Estimates for ideal, clean interfaces

With ML-predicted r2SCAN+rVV10, we obtain for Immm Nb3B4(001) on P43212 ZnP2(001) (remark: this method failed a lab check: work of separation) a work of separation of 2.09 J/m².
Calculations on SnO(001) on top of BaMoO₄(112) with ML-predicted r2SCAN+rVV10 yield a work of separation of 0.4 J/m².
With ML-predicted r2SCAN+rVV10, we obtain for SnSe₂(0001) on top of AgGaSe₂(110) a work of separation of 0.21 J/m².
With ML-predicted r2SCAN+rVV10, we obtain for R-3 Ba2BiSbO6(01-12) on I-42d AgGaSe2(101) a work of separation of 0.86 J/m².
With ML-predicted r2SCAN+rVV10, we obtain for Ag(100) on top of Au(110) a work of separation of 2.25 J/m².
With ML-predicted r2SCAN+rVV10, we obtain for LuPd(110) on top of MnF₂(100) (remark: this method failed a lab check: work of separation) a work of separation of 2.09 J/m².
Calculations on FeCo(110) on top of BeF₂(101̄0) with ML-predicted r2SCAN+rVV10 (remark: this method failed a lab check: work of separation) yield a work of separation of 0.69 J/m².
With ML-predicted r2SCAN+rVV10, we obtain for P6/mmm ThNi2(10-11) on Pnma Ru4Si3(001) a work of separation of 4.06 J/m².